Rough figures, taken from calculations and perturbed at random

Formula, Space group, System, Theory, Remark, Result
α-Al2O3, R-3c, one Cl atom in place of a host O atom immediately neighbouring an empty O lattice site, approximate HSE06, -, binding energy (positive if they attract) (Cl_O(+1) + v_O(+2) → Cl_O–v_O(+3)) -0.51 eV
monoclinic HfO2, -, In at a site normally held by Hf directly beside the Si_Hf substitutional defect, approximate HSE06, some electrons of In_Hf–Si_Hf(-2) may be the host's own, binding energy (positive if they attract) (In_Hf(-1) + Si_Hf(-1) → In_Hf–Si_Hf(-2)) 0.16 eV
silicon, -, In_Si substitution paired with Sb replacing a Si atom, approximate HSE06, -, binding energy of the 0 complex 0.63 eV
4H-SiC, -, complex of oxygen on the carbon site and sulfur replacing a carbon atom, approximate HSE06, -, binding energy (positive if they attract) (O_C(0) + S_C(+2) → O_C–S_C(+2)) 1.15 eV